Surrogate-model predictions

Q: What does ML-predicted r2SCAN+rVV10 give for Pm-3m PrHg(111) on Im-3m Ta(100)?
A: The work of separation is 2.6 J/m².

Q: What does ML-predicted r2SCAN+rVV10 give for Pt(111) on ZnTiO3(10−14) (ilmenite structure) (remark: this method failed a lab check: a work of adhesion's change between two substrates)?
A: The work of separation is 1.2 J/m².

Task: estimate the ML-predicted r2SCAN+rVV10 result for the Cu(001)/Co2Si-type Ni₂Si(210) interface (remark: this method has passed no lab check, and failed one on pairs that react).
Answer: work of separation 3.4 J/m²

Q: What does ML-predicted r2SCAN+rVV10 give for P6/mmm LaZn5(0001) on Pm-3m Cu3Au(110)?
A: The work of separation is 2.9 J/m².

Q: What does ML-predicted r2SCAN+rVV10 give for orthorhombic BaAg₂(011) grown on tetragonal AgInS₂(101) (remark: this method failed a lab check: work of separation)?
A: The work of separation is 1.4 J/m².

Task: estimate the ML-predicted r2SCAN+rVV10 result for the Ca(111)/ZrO2-ended cubic perovskite-type BaZrO₃(001) interface (remark: this method failed a lab check: a work of adhesion's change between two substrates).
Answer: work of separation 1.2 J/m²

Q: What does ML-predicted r2SCAN+rVV10 give for tetragonal Cu₂HgGeS₄(110) grown on orthorhombic Sc₂S₃(001)?
A: The work of separation is 0.9 J/m².

Task: estimate the ML-predicted r2SCAN+rVV10 result for P-62m CaAgAs(10-10) on I-42d CuBSe2(101).
Answer: work of separation 1.3 J/m²

Q: What does ML-predicted r2SCAN+rVV10 give for fcc Co(100) grown on tetragonal LaOF(101) (remark: this method failed a lab check: work of separation)?
A: The work of separation is 1 J/m².

Task: estimate the ML-predicted r2SCAN+rVV10 result for P213 CoSi(100) on Fd-3m ZnRh2O4(100) (remark: this method failed a lab check: work of separation).
Answer: work of separation 3 J/m²

Task: estimate the ML-predicted r2SCAN+rVV10 result for orthorhombic BaAg₂(011) grown on NaCl-type LuN(100) (remark: this method failed a lab check: work of separation).
Answer: work of separation 0.6 J/m²

Task: estimate the ML-predicted r2SCAN+rVV10 result for the Ga(010)/delafossite-type PtCoO₂(112̄0) interface (remark: this method has passed no lab check, and failed one on pairs that react).
Answer: work of separation 2.5 J/m²

Q: What does ML-predicted r2SCAN+rVV10 give for Fm-3m LaH2(110) on R-3m Bi(0001)?
A: The work of separation is 1 J/m².

Task: estimate the ML-predicted r2SCAN+rVV10 result for rhombohedral ZnPdF₆(0001) grown on GaSe(0001) [P6₃/mmc].
Answer: work of separation 0.4 J/m²

Task: estimate the ML-predicted r2SCAN+rVV10 result for fcc Co(110) grown on ferroelectric orthorhombic ZrO₂(100) (remark: this method failed a lab check: work of separation).
Answer: work of separation 1.6 J/m²

Task: estimate the ML-predicted r2SCAN+rVV10 result for tetragonal NbTe₄(100) grown on tetragonal MoSi₂(101).
Answer: work of separation 1.1 J/m²

Q: What does ML-predicted r2SCAN+rVV10 give for the Pb(111)/thortveitite-type Y₂Si₂O₇(111) interface (remark: this method failed a lab check: a work of adhesion's change between two substrates)?
A: The work of separation is 0.5 J/m².

Task: estimate the ML-predicted r2SCAN+rVV10 result for trigonal ZrSe₂(0001) grown on cubic ZnS(111)B.
Answer: work of separation 0.3 J/m²

Q: What does ML-predicted r2SCAN+rVV10 give for monoclinic NbAs₂(201̄) grown on tetragonal HfSiS(001)?
A: The work of separation is 0.9 J/m².

Q: What does ML-predicted r2SCAN+rVV10 give for L12 NbIr₃(100) grown on trigonal CaCd₂Sb₂(0001) (remark: this method failed a lab check: work of separation)?
A: The work of separation is 2.7 J/m².

Task: estimate the ML-predicted r2SCAN+rVV10 result for tetragonal CuGaS₂(110) grown on cubic K₂O(110).
Answer: work of separation 1.1 J/m²

Q: What does ML-predicted r2SCAN+rVV10 give for C2/c Ta6S(100) on Fm-3m SnF3(110) (remark: this method failed a lab check: work of separation)?
A: The work of separation is 2.2 J/m².

Q: What does ML-predicted r2SCAN+rVV10 give for hexagonal NiAs(101̄0) grown on palmierite-type Ba₃P₂O₈(0001) (remark: this method failed a lab check: work of separation)?
A: The work of separation is 0.4 J/m².

Task: estimate the ML-predicted r2SCAN+rVV10 result for cubic V₃Ge(100) grown on trigonal BaSb₂O₆(101̄2) (remark: this method failed a lab check: work of separation).
Answer: work of separation 2.5 J/m²

Q: What does ML-predicted r2SCAN+rVV10 give for hexagonal VB₂(101̄2) grown on rhombohedral CuRhO₂(101̄1) (remark: this method failed a lab check: work of separation)?
A: The work of separation is 3.9 J/m².

Q: What does ML-predicted r2SCAN+rVV10 give for bcc Li(100) grown on bcc K(110)?
A: The work of separation is 0.4 J/m².

Q: What does ML-predicted r2SCAN+rVV10 give for hexagonal Cr₂AlC(101̄0) grown on tetragonal GeO₂(110) (remark: this method failed a lab check: work of separation)?
A: The work of separation is 1.6 J/m².

Q: What does ML-predicted r2SCAN+rVV10 give for P-421c Pd4Se(100) on Fm-3m BaO(100) (remark: this method failed a lab check: work of separation)?
A: The work of separation is 1.4 J/m².

Task: estimate the ML-predicted r2SCAN+rVV10 result for tetragonal Ba₂Nb₅O₉(001) grown on P-AuBr(001) (remark: this method failed a lab check: work of separation).
Answer: work of separation 1 J/m²

Q: What does ML-predicted r2SCAN+rVV10 give for hexagonal Ru(101̄0) grown on cubic ScF₃(110) (remark: this method failed a lab check: work of separation)?
A: The work of separation is 0.7 J/m².

Q: What does ML-predicted r2SCAN+rVV10 give for body-centered tetragonal In(110) grown on cubic Si(111) (remark: this method failed a lab check: work of separation)?
A: The work of separation is 1.9 J/m².

Q: What does ML-predicted r2SCAN+rVV10 give for P6/mmm LaCu2(10-10) on P42/mnm MoO2(100)?
A: The work of separation is 2.4 J/m².